None of the values below was calculated or measured; each is a machine-learned estimate of what the named method would yield. Some random noise has been added.

Note on Ga on B's site next to Se on As's site in cubic BAs (F-43m): complex binding energy (neutral defects, > 0 is attractive) with estimated hybrid DFT (HSE06) is about 0.7 eV.
The Eb for neutral pair from neutral constituents (energy released on pairing) for Fe on Zn's site next to interstitial Na in ZnTe (F-43m), according to estimated hybrid DFT (HSE06), is about 0.7 eV.
At the estimated hybrid DFT (HSE06) level, the binding energy (positive if they attract) (between neutral defects) for the Co–Cr complex ($\mathrm{Co_{Si}}$–$\mathrm{Cr_{Ge}}$) in zinc-blende Si$_{0.5}$Ge$_{0.5}$ (ordered alloy) is 1.4 eV.
Estimated binding energy of the complex for neutral pair from neutral constituents (positive means attraction) for the Se vacancy next to Li at an interstitial site in 2H-tungsten(IV) selenide (estimated hybrid DFT (HSE06)): 1.1 eV.
Note that the estimated r²SCAN+rVV10 relaxed separation work (lower of the values for leaving the impurity on the film or on the substrate) for the Rh(111)/YF3(010) junction incorporating 13.6 H atoms per square nanometre (remark: this method failed a lab check: a work of adhesion's change between two substrates) is 0.2 J m⁻².
In this work, the relaxed separation energy per unit area for an interface holding 11.6 atoms/nm² of Ti between Os(0001) and MoN(10-10) (remark: not checked against measurements) at the estimated DFT (r2SCAN) level is 4.3 J m⁻².
Based on estimated hybrid DFT (HSE06), the pair binding energy (neutral pair from neutral constituents, energy released on pairing) for v_Zn–W_i in IGZO (P2/m, ordered alloy) is estimated at 8.2 eV.
The estimated DFT (r2SCAN) result for the bulk-to-interface segregation energy of a single Se atom replacing Ge at the junction of Mo and Ge(001) (remark: an idealized interface) is -2.1 eV.
Property: relaxed adhesion energy (work per area to split the interface, minimized over which surface keeps the impurity); system: Ag(001) on Ti2N(101) with 4.7e14 N atoms per square centimetre between them (remark: this method has passed no lab check, and failed one on pairs that react); estimated r²SCAN+rVV10 value: 2.3 J m⁻².
For the separation energy per unit area (after relaxation, impurity kept on the side that minimizes the energy) for WSi2(101) coated with Ga(010), with F at a dose of 6.2e14 cm^-2 at the boundary (remark: not checked against measurements), the estimated DFT (r2SCAN) value is about 1.15 J m⁻².
Evaluating the binding energy of the complex (neutral defects, energy released on pairing) for interstitial Mn next to interstitial Ti in diamond cubic Si (Fd-3m) with estimated hybrid DFT (HSE06) gives 1.03 eV.
[estimated hybrid DFT (HSE06)] The binding energy (positive if they attract) (between neutral defects) for Al on Si's site next to N on Si's site in diamond cubic Si (Fd-3m) is about 2.53 eV.
Q: What is the estimated DFT (r2SCAN) relaxed work of separation for the Au(111)/SrF2(111) boundary decorated with 6.0 H atoms per square nanometre (remark: not checked against measurements)? A: 0.05 J m⁻².
The estimated hybrid DFT (HSE06) number for the binding energy of the complex (neutral defects, positive means attraction) of a chromium–antimony defect pair (Cr$_{Sn}$–Sb$_{O}$) in rutile SnO$_{2}$ (P4$_{2}$/mnm, no. 136) is 1.66 eV.
